Machine-learning estimates for real and hypothetical materials (not simulated directly)

SrYCo$_4$ [Imm2, No. 44]; ML-DFT (r2SCAN); color coordinate L* 80.1
Zr$_4$MnCu [P4/mmm, No. 123]; ML-DFT (r2SCAN); color coordinate L* 80.2